Machine-learning estimates, not calculations

cubic Ir3Ge7 (110)/delafossite PtCoO2 (01-12) was studied in ML-predicted r2SCAN+rVV10, where its ideal work of separation equals 1.9 J/m^2.